Surrogate-model predictions

Fd-3m MgAl2O4(110) on Fm-3m Li3Sb(110) / surrogate r²SCAN+rVV10 / interfacial work of separation 1.33 J m-2
P3121 BeF2(10-10) on R-3m TlSbTe2(0001) / surrogate r²SCAN+rVV10 / interfacial work of separation 0.3 J m-2
Pm-3m BaMoO3(100) on P21/c NdSe2(100) / surrogate r²SCAN+rVV10 (remark: this method failed a lab check: work of separation) / interfacial work of separation 1.61 J m-2
BiAlO$_3$(11$\bar{2}$0) covered by PrH$_2$(110) / surrogate r²SCAN+rVV10 (remark: this method failed a lab check: work of separation) / interfacial work of separation 2.7 J m-2
Pm-3m SrHg(100) on P42/mnm IrO2(110) / surrogate r²SCAN+rVV10 / interfacial work of separation 3.41 J m-2
Ti$_2$InN(0001) covered by Sn(101) / surrogate r²SCAN+rVV10 / interfacial work of separation 3.28 J m-2
BaMoO$_4$(001) covered by NdHg(100) / surrogate r²SCAN+rVV10 (remark: this method failed a lab check: work of separation) / interfacial work of separation 1.42 J m-2
BaF$_2$(111) covered by Cu$_2$MgSiSe$_4$(010) / surrogate r²SCAN+rVV10 / interfacial work of separation 0.27 J m-2
OsP$_2$(101) covered by YCuO$_2$(11$\bar{2}$2) / surrogate r²SCAN+rVV10 / interfacial work of separation 1.62 J m-2
Cu$_2$SnTe$_3$(121) covered by MnAs(10$\bar{1}$0) / surrogate r²SCAN+rVV10 / interfacial work of separation 0.99 J m-2
Cu$_2$SnTe$_3$(010) covered by LiZn(111) / surrogate r²SCAN+rVV10 / interfacial work of separation 1.09 J m-2
Pnma TiSi(001) on Pm-3m VTc(111) / surrogate r²SCAN+rVV10 / interfacial work of separation 4.08 J m-2
Ni$_2$Ge(001) covered by Ti$_5$Si$_3$(10$\bar{1}$0) / surrogate r²SCAN+rVV10 / interfacial work of separation 4.78 J m-2
Ta$_3$AlC$_2$(0001) covered by CuAl(10$\bar{1}$) / surrogate r²SCAN+rVV10 / interfacial work of separation 3.83 J m-2
KLaO$_2$(10$\bar{1}$4) covered by SrMoO$_4$(112) / surrogate r²SCAN+rVV10 / interfacial work of separation 0.77 J m-2
Nd$_2$O$_3$(0001) covered by Mg$_2$Ge(111) / surrogate r²SCAN+rVV10 / interfacial work of separation 0.91 J m-2